Machine-learning estimates, not calculations

According to ML-predicted r2SCAN+rVV10, a tetragonal Mo5Si3(101)/hexagonal Ti3Se4(10-10) stack has a work of interfacial separation of 2.4 J m-2.

According to ML-predicted r2SCAN+rVV10, a cubic FeRh(100)/cubic Pd13Te3(100) stack has a work of interfacial separation of 3.9 J m-2.

At the ML-predicted r2SCAN+rVV10 level, an orthorhombic PtSi(101)/cubic PbS(110) stack (remark: this method failed a lab check: work of separation) shows a work of interfacial separation of 1.1 J m-2.

According to ML-predicted r2SCAN+rVV10, an orthorhombic Pt3Ge2(101)/hexagonal MgTe(10-10) stack (remark: this method failed a lab check: work of separation) has a work of interfacial separation of 0.9 J m-2.

According to ML-predicted r2SCAN+rVV10, P63/mmc Lu(10-10) on Cmcm YGe3(010) has a work of interfacial separation of 3.3 J m-2.

According to ML-predicted r2SCAN+rVV10, a hexagonal La(0001)/orthorhombic Fe3Al2Si4(010) stack has a work of interfacial separation of 2.9 J m-2.

According to ML-predicted r2SCAN+rVV10, Pm-3m TmAu(110) on P6/mmm NbAu2(10-10) has a work of interfacial separation of 3.4 J m-2.

At the ML-predicted r2SCAN+rVV10 level, P63/mmc WSe2(0001) on R-3m RbErS2(0001) shows a work of interfacial separation of 0.2 J m-2.

According to ML-predicted r2SCAN+rVV10, a tetragonal Hf5Te4(110)/tetragonal PrOI(001) stack (remark: this method failed a lab check: work of separation) has a work of interfacial separation of 0.3 J m-2.

At the ML-predicted r2SCAN+rVV10 level, a cubic LuRh2(111)/tetragonal TmOI(001) stack (remark: this method failed a lab check: work of separation) shows a work of interfacial separation of 1 J m-2.

At the ML-predicted r2SCAN+rVV10 level, a CrB-type NiB(110)/hexagonal Zr5Si3(10-10) stack shows a work of interfacial separation of 4 J m-2.

At the ML-predicted r2SCAN+rVV10 level, a WC-type MoP(0001)/NaCl-type ThSe(100) stack shows a work of interfacial separation of 2.7 J m-2.